Values estimated by a neural network for materials that may not exist:

Y2Nb2N3 in C2/m, (101)-oriented surface / ML-r²SCAN / E_vac − E_F: 2.87 eV
Al in P63/mmc, dilute Fe solute / ML-r²SCAN / solution enthalpy referenced to the pure solute element: -0.31 eV
Pa-3 CuS2(100) on Pm-3m SrTiO3(110) / ML-r2SCAN+rVV10 with HSE06 band edges (remark: this method failed a lab check) / n-SBH: 1.23 eV
palladium (Pd), V at infinite dilution / ML-r²SCAN / solution enthalpy referenced to the pure solute element: -1.54 eV
ordered Mg0.75Hg0.25S in P-43m, interstitial H atom (H_i) / an ML model of the study of a defect (r2SCAN, against HSE06's band edges) (remark: further charges may be stable) / formation energy of the defect with the Fermi level at mid-gap, under growth conditions that favour it: 1.06 eV
amorphous Zr50Co37B13 / ML-r²SCAN (remark: a learned potential made the glass; the modulus is about 15% above a fully relaxed glass's) / E-modulus: 99 GPa
La3Al4V3Se6O9 in P-1 / ML-r²SCAN / effective mass of electrons: 9.7 m_e
ordered AlSb0.75As0.25 in P-43m, interstitial F atom (F_i) / an ML model of the study of a defect (r2SCAN+rVV10, against HSE06's band edges) (remark: further charges may be stable) / formation energy of the defect with the Fermi level at mid-gap, under growth conditions that favour it: 1.64 eV
Ti(0001)/1L HfS2 / ML-r2SCAN+rVV10 / energy per unit area to separate the interface into unrelaxed slabs: 3.16 J/m²
Cc Cu2GeS3(010) on Fm-3m SrO(100) / ML-r2SCAN+rVV10 with HSE06 band edges / band offset VBM(Cu2GeS3) − VBM(SrO): 1.31 eV
NaBaBe3As3 in P4/nmm / ML-r2SCAN+rVV10 / m_h: 0.45 m_e
amorphous Ga50Te28Se13S9 / ML-r2SCAN with HSE06's shift (remark: a learned potential made the glass; this method failed a lab check) / predicted E_g (Tauc): 1.22 eV
Ti5Sn3/Cd2SeTe(001) metal-semiconductor junction / ML-r²SCAN / interface energy per unit area: -0.06 J/m²
Sm2HfTiS2O5 in P63/m / ML-r2SCAN+rVV10 (remark: 4f levels left out) / predicted energy band gap: 1.64 eV
CaNi3Si2 in P6/mmm / ML-r²SCAN / Drude plasma frequency: 5.14 eV
RbClF in P4/mmm / ML-r²SCAN (remark: without LO-TO splitting) / highest optical phonon frequency at Γ: 361 cm⁻¹